Estimated by a model fitted to DFT

Task: estimate the ML-predicted r2SCAN+rVV10 result for Cu3Au(111) on PbO(001) (litharge structure) (remark: this method failed a lab check: a work of adhesion's change between two substrates).
Answer: work of separation 0.87 J/m²